Machine-learning estimates, not calculations

compound	symmetry	system	functional	remark	result
monoclinic zirconium oxide	P21/c, No. 14	Mg-for-Zr substitution complexed with an As-for-O substitution (MgZr–AsO)	surrogate HSE06	shallow levels aren't counted	(3+/+) transition level below the conduction band 2.79 eV
β-silicon nitride	-	Si self-interstitial complexed with an In-for-Si substitution (Si_i–In_Si)	ML-estimated HSE06	shallow levels aren't counted	(0/−) acceptor level below the conduction band 1.87 eV
tetragonal germanium oxide	-	Sc-for-Ge substitution complexed with a Ga-for-Ge substitution (ScGe–GaGe)	estimated HSE06	shallow levels aren't counted	(0/−) acceptor level below the conduction band 3.07 eV
wurtzite AlN	P63mc	Ge on Al's site next to Sr on Al's site	surrogate HSE06	shallow levels aren't counted	donor ionization energy (+/0) 4.76 eV
alpha-beryllia	-	S-for-O substitution complexed with a F-for-O substitution (SO–FO)	surrogate HSE06	shallow levels aren't counted	(3+/2+) triple donor level below the conduction band 9.11 eV
HfO2	Pca21	N on O's site next to interstitial Mn	ML-HSE06	shallow levels aren't counted	(0/−) acceptor level below the conduction band 1.87 eV
3C-silicon carbide	-	S-for-C substitution complexed with a Be-for-Si substitution (SC–BeSi)	ML-predicted HSE06	shallow levels aren't counted	donor ionization energy (+/0) 2.08 eV
zircon-type hafnium orthosilicate	-	Be in an interstitial position complexed with a W-for-Si substitution (Be_i–W_Si)	ML-estimated HSE06	shallow levels aren't counted	(−/2−) double acceptor level below the conduction band 1.22 eV
quartz (silicon dioxide)	P3221, No. 154	C in an interstitial position complexed with a Ca-for-Si substitution (C_i–Ca_Si)	ML-estimated HSE06	shallow levels aren't counted	(0/−) acceptor level below the conduction band 4.34 eV
monoclinic gallia	-	F in an interstitial position complexed with a K-for-Ga substitution (F_i–K_Ga)	ML-HSE06	shallow levels aren't counted	(0/−) acceptor level below the conduction band 2.99 eV